Learned estimates of DFT results for materials that may not exist (not calculations):

We ran ML-HSE06 with spin–orbit coupling on the In$_{0.4375}$Ga$_{0.5625}$As$_{0.75}$P$_{0.25}$/Al$_{0.125}$Ga$_{0.875}$As$_{0.625}$Sb$_{0.375}$ heterojunction, pseudomorphic on InP$_{0.8125}$Sb$_{0.1875}$(001) (remark: this method failed a lab check) and found that its valence band offset of In$_{0.4375}$Ga$_{0.5625}$As$_{0.75}$P$_{0.25}$ with respect to Al$_{0.125}$Ga$_{0.875}$As$_{0.625}$Sb$_{0.375}$ is -0.3 eV. We ran ML-HSE06 with spin–orbit coupling on In0.3125Al0.6875N/Al0.1875Ga0.8125N on Al0.1875Ga0.8125N(0001) (remark: this method failed a lab check) and found that its valence band offset of In$_{0.3125}$Al$_{0.6875}$N with respect to Al$_{0.1875}$Ga$_{0.8125}$N is 0.1 eV. We ran ML-HSE06 with spin–orbit coupling on the In$_{x}$Al$_{1-x}$P (x = 0.0625)/InAs$_{1-x}$P$_{x}$ (x = 0.6875) heterojunction, pseudomorphic on InAs(001) (remark: this method failed a lab check) and found that its valence band offset of In$_{0.0625}$Al$_{0.9375}$P with respect to InAs$_{0.3125}$P$_{0.6875}$ is -0.1 eV. When the Si$_{1-x}$Sn$_{x}$ (x = 0.125)/In$_{0.0625}$Al$_{0.375}$Ga$_{0.5625}$As$_{0.125}$P$_{0.875}$ heterojunction, pseudomorphic on GaAs(001) is calculated with ML-HSE06 with spin–orbit coupling (remark: this method failed a lab check), the valence band offset of Si$_{0.875}$Sn$_{0.125}$ with respect to In$_{0.0625}$Al$_{0.375}$Ga$_{0.5625}$As$_{0.125}$P$_{0.875}$ is 0.5 eV. When the In$_{x}$Ga$_{1-x}$As (x = 0.25)/InN$_{1-x}$Sb$_{x}$ (x = 0.875) heterojunction, pseudomorphic on GaAs(001) is calculated with ML-HSE06 with spin–orbit coupling (remark: this method failed a lab check), the valence band offset of In$_{0.25}$Ga$_{0.75}$As with respect to InN$_{0.125}$Sb$_{0.875}$ is -1.2 eV. When the InAs$_{1-x}$P$_{x}$ (x = 0.75)/AlSb heterojunction, pseudomorphic on In$_{0.0625}$Ga$_{0.9375}$Sb(001) is calculated with ML-HSE06 with spin–orbit coupling (remark: this method failed a lab check), the valence band offset of InAs$_{0.25}$P$_{0.75}$ with respect to AlSb is -0.3 eV. We ran ML-HSE06 with spin–orbit coupling on the AlAs$_{1-x}$Sb$_{x}$ (x = 0.8125)/Al$_{x}$Ga$_{1-x}$Sb (x = 0.1875) heterojunction, pseudomorphic on GaSb(110) (remark: this method failed a lab check) and found that its valence band offset of AlAs$_{0.1875}$Sb$_{0.8125}$ with respect to Al$_{0.1875}$Ga$_{0.8125}$Sb is -0.5 eV. When the In$_{0.25}$Al$_{0.4375}$Ga$_{0.3125}$N/Mg$_{x}$Zn$_{1-x}$O (x = 0.125) heterojunction, pseudomorphic on Al$_{0.5625}$Ga$_{0.4375}$N(10$\bar{1}$0) is calculated with ML-HSE06 with spin–orbit coupling (remark: this method failed a lab check), the valence band offset of In$_{0.25}$Al$_{0.4375}$Ga$_{0.3125}$N with respect to Mg$_{0.125}$Zn$_{0.875}$O is 0.0 eV.